AlOs2O6 (P4_2/mnm) | ML-r2SCAN meta-GGA | shear modulus of elasticity 127 GPa
RbCa2ICl4 (P-1) | ML-r²SCAN+rVV10 | shear modulus of elasticity 8.3 GPa
GaCl2F (Ama2) | ML-r²SCAN+rVV10 | shear modulus of elasticity 10.5 GPa
Ag3InHfO5 (Cmc21) | ML-r2SCAN meta-GGA | shear modulus of elasticity 23.0 GPa
Ba4Nb3Zn5Ag2Ir3 (P21/m) | ML-r2SCAN meta-GGA | shear modulus of elasticity 18.4 GPa
Sn4InSb (Cm) | ML-r2SCAN meta-GGA | shear modulus of elasticity 21.2 GPa
CaLa4Y3Te8 (Cm) | ML-r²SCAN+rVV10 | shear modulus of elasticity 28.9 GPa
Na2Ti3O7 (sodium trititanate) (P2_1/m) | ML-r²SCAN+U | shear modulus of elasticity 45.2 GPa